ML estimates for real and hypothetical materials (not first-principles results)

triclinic CoInF6 (P-1) / ML-r2SCAN+U / centroid of the phonon DOS: 277 cm⁻¹
orthorhombic Cs2NbPd6S9 (Cmcm) / ML-r2SCAN / centroid of the phonon DOS: 200 cm⁻¹
monoclinic Ca2AlSiAs (P2_1/m) / ML-r2SCAN+rVV10 / centroid of the phonon DOS: 194 cm⁻¹
Mg2CoZn3 (R-3m) / ML-r2SCAN / centroid of the phonon DOS: 176 cm⁻¹